Estimated by a model fitted to DFT

Compound, Theory, Remark, W_sep [J/m²]
film of tetragonal AlGaAs2(112) [zincblende (110)] on cubic ZnGa2O4(110), surrogate r²SCAN+rVV10, -, 1.43
film of tetragonal SrMoO4(112) on orthorhombic Ag2BaSnSe4(001), surrogate r²SCAN+rVV10, -, 0.72
film of trigonal TiTe2(0001) on hexagonal Tb(0001), surrogate r²SCAN+rVV10, -, 2.05
Au(001) on a ScN(001) (rock salt type) substrate, surrogate r²SCAN+rVV10, this method failed its lab check, 1.39
R-3m PtCoO2(01-12) on Pmmn Cu3Sn(100), surrogate r²SCAN+rVV10, -, 1.88
film of cubic YRh2(111) on trigonal Te(10-10), surrogate r²SCAN+rVV10, this method failed a lab check: work of separation, 2.8
Pm-3m YMg(110) on Cmcm V2B3(010), surrogate r²SCAN+rVV10, -, 3.2
Fm-3m Yb(100) on Fd-3m ZnCr2O4(100), surrogate r²SCAN+rVV10, this method failed a lab check: work of separation, 3.1
film of tetragonal Zr2Ni(101) on tetragonal NiSi3P4(100), surrogate r²SCAN+rVV10, this method failed a lab check: work of separation, 3.83
film of hexagonal YSF(10-10) on rhombohedral KHoS2(10-14), surrogate r²SCAN+rVV10, -, 0.55
film of trigonal NiTe2(0001) on tetragonal TaO2(101), surrogate r²SCAN+rVV10, -, 0.92
film of cubic HoTe(100) on tetragonal W2B(001), surrogate r²SCAN+rVV10, -, 2.42